formula & symmetry & functional & bulk elastic modulus [GPa] \\
\hline
InOsHf$_2$Ta$_2$ & P-3m1 & ML-DFT-r2SCAN & 167 \\
Ni$_3$Rb$_4$O$_6$ & P1 & ML-r2SCAN+U & 35.1 \\
Mo$_3$Re$_2$GaCrTa$_{13}$ & P4/mmm & ML-DFT-r2SCAN & 225 \\
SnZrMgO$_4$ & P-1 & ML-DFT-r2SCAN & 62 \\